Estimates, from a fitted model

For each compound: ML-estimated E_g [eV]; ML-estimated room-temperature thermal conductivity [W/(m K)]; ML-estimated formation enthalpy per atom [eV atom⁻¹]; ML-estimated atomic volume Ω [Å³]
As0.15P0.85RhO4 is 2.12, 6.7, -1.73, 11.76
Sb1.85Cu0.15Se2.65 is 0.96, 0.85, -0.25, 27.1
CdCa₂S₃ (#62) is 3.27, 2.20, -1.83, 23.0
Zn₃Y₂P₄S₁₆ (#60) is 2.95, 1.34, -0.91, 22.4
Al₂MgTe₂Se₂ is 2.94, 2.21, -0.99, 28.0
Ca₂As₂Se₅ (#4) is 1.57, 1.06, -1.03, 25.7
La₂.₉₄Y₀.₀₆InGe₀.₅S₇ is 2.54, 0.93, -1.85, 24.0
ordered FeI₀.₅Br₀.₅O (#129) is 1.80, 4.16, -1.16, 20.4